Estimated by a model fitted to DFT

Q: What does surrogate HSE06 give for the nearest-neighbour pair of one Cr atom in an interstitial position and F substituting for O in polar orthorhombic HfO2 (remark: shallow levels aren't counted)?
A: The transition level above valence band (+4/+3) is 1.95 eV.